tetragonal Cu7Mg (P-4m2) was studied in ML-DFT-PBEsol, where its intrinsic resistivity at 300 K equals 2.70 μΩ-cm.
monoclinic Sn3FeY3(001) surface (C2/m) was studied in ML-DFT-r2SCAN, where its work function Φ equals 3.59 eV.
monoclinic Co4Ca5 (C2/m) was studied in ML-DFT-r2SCAN, where its estimated energy gap equals 0.00 eV.
Within an ML model of a dielectric-dependent hybrid + spin-orbit coupling, the β-AlxIn1−xGaO3 (x = 0.5)/β-(AlxGa1−x)2O3 (x = 0.125) heterojunction, (−201) orientation, at the in-plane lattice constant of β-Ga2O3 (remark: this method failed a lab check) is found to have a VBO (β-Al0.5In0.5GaO3 − β-Al0.25Ga1.75O3) of 0.42 eV.
trigonal ZnTc2Ti3(0001) surface (P-3m1) was studied in ML-DFT-r2SCAN, where its work function Φ equals 4.08 eV.
The (0001) surface of Sr5O3 (P-3) was studied in ML-DFT-r2SCAN, where its work function Φ equals 3.25 eV.
In0.625Al0.25Ga0.125As0.4375Sb0.5625/In0.25Al0.75As0.125Sb0.875 on In0.625Ga0.375As(001) was studied in ML-HSE06 + spin-orbit coupling (remark: this method failed a lab check), where its VBO (In0.625Al0.25Ga0.125As0.4375Sb0.5625 − In0.25Al0.75As0.125Sb0.875) equals 0.02 eV.
Within an ML model of a dielectric-dependent hybrid + spin-orbit coupling, the β-AlInxGa1−xO3 (x = 0.25)/β-Al0.5In0.25Ga1.25O3 heterojunction, (001) orientation, at the in-plane lattice constant of β-Ga2O3 (remark: this method failed a lab check) is found to have a CBO (β-Al0.5In0.25Ga1.25O3 − β-AlIn0.25Ga0.75O3) of -0.34 eV.